Surrogate-model predictions

{"compound": "orthorhombic platinum digermanide (101)/cubic indium arsenide (110)", "method": "estimated r²SCAN+rVV10", "remark": "this method failed a lab check: work of separation", "work per unit area to separate the interface into two free surfaces [J/m^2]": 1.24}